Estimates for ideal, clean interfaces

According to ML-estimated r²SCAN+rVV10, HfN (100)/WS2 (0001) (remark: this method failed a lab check: work of separation) has a work of separation of 1.1 J/m².

At the ML-estimated r²SCAN+rVV10 level, P4/mmm FePt(100) on Pm-3m HfRu(110) shows a work of separation of 4.5 J/m².

According to ML-estimated r²SCAN+rVV10, Ru (0001)/Ti8Se3 (20-1) has a work of separation of 4.9 J/m².

According to ML-estimated r²SCAN+rVV10, TiB (001)/LaNi2 (111) has a work of separation of 3 J/m².

At the ML-estimated r²SCAN+rVV10 level, Pd3Te2 (110)/β-Co (111) shows a work of separation of 2.5 J/m².

At the ML-estimated r²SCAN+rVV10 level, NdTe (100)/Pd3S (001) shows a work of separation of 2.4 J/m².

At the ML-estimated r²SCAN+rVV10 level, SrHg (100)/SiTe2 (0001) shows a work of separation of 1.8 J/m².

At the ML-estimated r²SCAN+rVV10 level, ZnGeN2 (010)/CaHCl (001) shows a work of separation of 0.9 J/m².

According to ML-estimated r²SCAN+rVV10, Pm-3m HoMg(100) on Pm-3m KHgF3(110) (remark: this method failed a lab check: work of separation) has a work of separation of 5.2 J/m².

At the ML-estimated r²SCAN+rVV10 level, MoB2 (10-14)/TaIrTe4 (001) shows a work of separation of 0.9 J/m².

At the ML-estimated r²SCAN+rVV10 level, P-6m2 MoC(11-20) on I41/amd YSi2(001) shows a work of separation of 3.5 J/m².

According to ML-estimated r²SCAN+rVV10, Cu3VSe4 (100)/PtS (101) has a work of separation of 0.7 J/m².

At the ML-estimated r²SCAN+rVV10 level, body-centered cubic W (110)/YZn (111) shows a work of separation of 3.4 J/m².

At the ML-estimated r²SCAN+rVV10 level, the TaN-ended ε-TaN-structured TaN (11−21)/K (110) interface (remark: this method has passed no lab check, and failed one on pairs that react) shows a work of separation of 1 J/m².

At the ML-estimated r²SCAN+rVV10 level, Im-3m W(110) on Pbam Ru5Si3(100) shows a work of separation of 5.4 J/m².

According to ML-estimated r²SCAN+rVV10, NiSb (0001)/Ca3SiO (110) (remark: this method failed a lab check: work of separation) has a work of separation of 2.1 J/m².